orthorhombic scandium sodium sulfide Sc$_2$NaS (space group Cmcm, orthorhombic) by ML-DFT (r2SCAN) => E$_f$ -0.98 eV/atom
triclinic C$_{16}$H$_{13}$ClINO (space group P$\bar{1}$, triclinic) by ML-r2SCAN+rVV10 => m$_h$ 8.0 m_0
monoclinic Ge1 Hg1 In2 Te3 Zn1 (space group P2$_1$, monoclinic) by ML-hybrid DFT (HSE06) => E$_f$ -0.32 eV/atom
rhombohedral Ba$_6$Pt$_2$Ag intermetallic (space group R3, rhombohedral) by ML-DFT (r2SCAN) => free-carrier plasma frequency 1.70 eV
orthorhombic lanthanum hafnium nickel oxide La$_4$HfNiO$_9$ (space group Pnma, orthorhombic) by ML-hybrid DFT (HSE06) => ion-clamped dielectric constant 4.19
amorphous GeO$_2$-doped HfO$_2$ (11 mol% GeO$_2$) by ML-r2SCAN with HSE06's shift (remark: a learned potential made the glass; this method failed a lab check) => estimated Tauc band gap 5.36 eV
Ca3NiScO6 (space group C2/c), (11-1) surface, from the bulk band edges by ML-r2SCAN+U => ionization energy 3.70 eV
F-43m ZnTe(111)B on Pm-3m RbCaF3(100) by ML-r2SCAN+rVV10 (remark: this method failed a lab check) => W$_{sep}$ 0.62 J m-2